# Machine-learning estimates for possibly hypothetical materials

## CsNbF6 (cesium hexafluoroniobate) [R-3]
ML-r²SCAN+rVV10 results
shear modulus: 8 GPa